Task: estimate the ML-r2SCAN+rVV10 with HSE06 band edges result for CuPd(110) on HfO2(210) (polar orthorhombic hafnia structure).
Answer: Schottky barrier Φn 3.07 eV

Q: What does ML-r²SCAN give for monoclinic VCr6Mn2 (C2/m)?
A: The predicted bandgap is 0.00 eV.

Q: What does ML-r2SCAN+U and HSE06 give for monoclinic Cr3AsXe2O4F13 (C2/m)?
A: The high-frequency relative permittivity is 2.64.

Q: What does ML-r²SCAN give for monoclinic Li2BeSiO4 (Pc)?
A: The high-frequency relative permittivity is 2.66.

Task: estimate the ML-PBEsol with spin–orbit coupling result for tetragonal AgAu6Al (P4/mmm).
Answer: resistivity ρ at 300 K 9.4 micro-ohm cm

Task: estimate the ML-r²SCAN result for tetragonal La5As4N (I4) (temp. 300 K).
Answer: lattice thermal conductivity κ_pure of isotopically pure material 3.3 W/(m K)

Task: estimate the ML model of a dielectric-dependent hybrid with spin–orbit coupling result for β-Al0.75In0.25GaO3/β-Al0.25In0.5Ga1.25O3 on β-Al0.5Ga1.5O3(010) (remark: this method failed a lab check).
Answer: ΔEv (β-Al0.75In0.25GaO3 relative to β-Al0.25In0.5Ga1.25O3) -0.14 eV

Task: estimate the ML-r2SCAN+rVV10 result for a Mo2C(010) (Pbcn)/NaCl(110) (Fm-3m) stack (remark: this method failed a lab check).
Answer: work of separation 0.87 J/m^2